ML estimates for real and hypothetical materials (not calculations).

With ML-DFT (r2SCAN), we obtain for BaSr$_2$Ca$_6$C$_6$O$_{21}$ [P4$_2$/mnm] an electron effective mass of 1.58 electron masses.